1. Pb2Se5 in P1, Y in an interstitial position: ML-r2SCAN+rVV10, against HSE06's band edges distance of the deepest charge transition level from the closer band edge 0.278 eV
2. Cs4SeS in P4/mmm: ML-r2SCAN+rVV10 shifted to the HSE06 gap refractive index at 589 nm (E ⊥ c) 1.95
3. Zn13Al13SrBa in Fm-3c: ML-r2SCAN meta-GGA real part of the relative permittivity at 633 nm -21.1
4. UCe2Cs2Te6 in C2/m: ML-r2SCAN+rVV10 cohesive energy per atom 4.30 eV per atom
5. Zn4B2S6O25 in P-3: ML-r2SCAN meta-GGA stiffness matrix element C44 38.3 GPa
6. BiCuNp2Cs4Cl10O4 in P-1: ML-r2SCAN+U shifted to the HSE06 gap ideal solar cell efficiency η (thickness L = 0.5 μm, direct absorption) 5.2 %
7. Zr2Pd6Ir in C2/m: ML-r2SCAN meta-GGA volume-specific absorption cross-section σ_abs/V of a small sphere in H₂O (400–700 nm) 11.2 μm²/μm³
8. C10H6Cl3PO2S in P-1: ML-r2SCAN + spin-orbit coupling SOC-induced spin-splitting parameter α (conduction band) 0.0000 eV Å